Estimates, from a fitted model

# ML-estimated volume per atom [Å³]
LiDyAs4S12 is 23.9
TaAg3H12O4F4 is 10.27
AuCuS2 is 18.50
VMo8RuH7O2 is 9.53
Pnma SnH4C6Hg2Cl2 is 15.92
InAu is 21.0
Pr2As3H5O10 is 12.42
MgP2H2F14 is 12.19
K2HoO3 is 17.69
Ba2GdP2S7 is 25.3
Ti3SnB is 15.48
NdAg3Cl6 is 24.3
Gd2Zr4O11 is 12.76
I41/amd ErAsO4 is 12.84
BaCdF4 is 16.01
Ba2Ag4H6O4F is 13.44